Estimates, from a fitted model

Summary
Lu₃Ga₅O₁₂ garnet
ML-estimated refractive index: 1.85

Summary
BaTe₀.₀₆Se₀.₉₄F
ML-estimated refractive index: 2.10